ML estimates for real and hypothetical materials (not first-principles results)

PbZr0.25Sn0.75O3/SrHf0.75Sn0.25O3 on GdScO3(001) by an ML model of a dielectric-dependent hybrid + SOC (remark: this method failed a lab check) → hole barrier from the first layer into the second 1.10 eV
interface of CaSnO3 with LaGa0.5Sc0.5O3, pseudomorphic on K0.5Ag0.5TaO3(001) by an ML model of a dielectric-dependent hybrid + SOC (remark: this method failed a lab check) → hole barrier from the first layer into the second -0.80 eV
interface of BiLuO3 with AgTa0.25Sb0.75O3, pseudomorphic on NdScO3(001) by an ML model of a dielectric-dependent hybrid + SOC (remark: this method failed a lab check) → hole barrier from the first layer into the second 0.59 eV
interface of Sr0.5Pb0.5SnO3 with K0.5Ag0.5Ta0.5Nb0.5O3, pseudomorphic on KTaO3(001) by an ML model of a dielectric-dependent hybrid + SOC (remark: this method failed a lab check) → hole barrier from the first layer into the second 0.30 eV